# Learned estimates of DFT results (not first-principles results)

B5 Ca1 La4 [P4/mmm, No. 123] / ML-DFT (r2SCAN) / RMS Fermi velocity: 3.09 ×10⁵ m/s
Ca4 Cu1 Zn3 [Pmm2, No. 25] / ML-DFT (r2SCAN) / quasi-static Q_LSPR (−ε1/ε2) at 633 nm: 1.54